Machine-learning estimates, not calculations

Sb (0001) bonded to SiO2 (001) (α-cristobalite type)
functional: surrogate r²SCAN+rVV10
remark: this method failed a lab check: a work of adhesion's change between two substrates
work of separation: 0.81 J/m²

TiRe (100)/CdO (100) junction
functional: surrogate r²SCAN+rVV10
remark: this method failed a lab check: work of separation
work of separation: 3.21 J/m²